Machine-learning estimates, not calculations

With ML-predicted r²SCAN+rVV10, we obtain for Fe(110) on WB(110) (α-MoB structure) (remark: this method has passed no lab check, and failed one on pairs that react) a W$_{sep}$ of 4.28 J m-2.